Surrogate-model predictions

Compound & Symmetry & System & Functional & Remark & Result \\
\hline
beta-gallia & - & Fe_Ga-As_Ga pair & ML-HSE06 & shallow levels aren't counted & acceptor ionization energy (0/-) 3.74 eV \\
hafnium zirconate & Pc & Coᵢ-Al_Hf pair, an ordered alloy & surrogate HSE06 & shallow levels aren't counted & (4+/3+) charge transition level above the VBM 0.58 eV \\
hafnium dioxide & Pca2₁ & Be_Hf-Al_Hf pair & ML-HSE06 & shallow levels aren't counted & (-/3-) charge transition level above the VBM 1.91 eV \\
3C-carborundum & F4̄3m & Cl_C-B_Si pair & surrogate HSE06 & shallow levels aren't counted & (2+/+) charge transition level above the VBM 1.91 eV \\